TlTmS₂(0001) surface in R-3m / ML-r²SCAN+rVV10 (remark: 4f levels left out) / ionization potential 4.46 eV
MgZn₂(NO₄)₂(011) surface in P2₁/c / ML-r2SCAN meta-GGA / ionization potential 7.33 eV
NaTlO₂(001) surface in Pbca / ML-r2SCAN meta-GGA / ionization potential 5.27 eV
Sr₃V₂O₈(20-1) surface in C2/m / ML-r2SCAN meta-GGA / ionization potential 5.03 eV
Co₅Cu₃Ag₂O₁₀(001) surface in P1 / ML-r2SCAN meta-GGA / ionization potential 4.21 eV
KSrRhCl₆(10-10) surface in P-31c / ML-r²SCAN+rVV10 / ionization potential 6.09 eV
Cs₂MnSe₂O₆(0001) surface in R-3m / ML-r²SCAN+rVV10 / ionization potential 3.16 eV
Bi₂ClF₅(011) surface in Immm / ML-r2SCAN meta-GGA / ionization potential 8.06 eV